{"formula": "Ac3AlS6", "sg": "R3, #146", "xc": "ML-r2SCAN", "modulus of hydrostatic compression [GPa]": 64}
{"formula": "RbLu(CO3)2", "sg": "C2/c, #15", "xc": "ML-r2SCAN", "modulus of hydrostatic compression [GPa]": 50}